In place of calculations or measurements, all entries below give a machine-learned model's estimate of what the named method would yield. Some random noise has been added.

Next is a substitutional Br impurity at the N site next to Ag at an interstitial site (Br_N–Ag_i) in h-BN (P63/mmc), where ML-HSE puts the binding energy (positive if bound) for neutral pair from neutral constituents at 2.2 eV.
The ML-HSE value of the complex binding energy for neutral defects (energy cost of separating the pair) for interstitial F next to interstitial Sc in BN (F-43m) is 5.5 eV.
Within ML-r²SCAN, the work of separation (relaxed, with the impurity staying on whichever surface gives the lower energy) for Ir (111) on YF3 (111) with a sheet density of 5.0e14 B atoms per cm² where the two meet (remark: not checked against measurements) comes to 0.4 J/m^2.
The predicted segregation energy (final minus initial energy as the dopant leaves the semiconductor interior for the best interface site) for an extra Cl atom between lattice sites at the interface of ScNi5 (relaxed from COD 1523295) on SiGe (110) (remark: an idealized interface), using ML-r²SCAN, is -2.6 eV.
Result for interstitial Pd next to interstitial vanadium in 3C-SiC (F-43m), ML-HSE level, binding energy of the complex (neutral defects, positive = bound): 2.36 eV.
The binding energy (positive if they attract) (between neutral defects) for a defect pair of Mg at the Si position and vanadium at the Ge position in zinc-blende SiGe (an ordered alloy), according to ML-HSE, is 1.7 eV.
We report the ML-HSE pair binding strength (energy by which the neutral pair lies below its separate neutral constituents) for a single Hf atom replacing W immediately neighbouring a single Pd adatom in 1L WSe2 as about 2.1 eV.
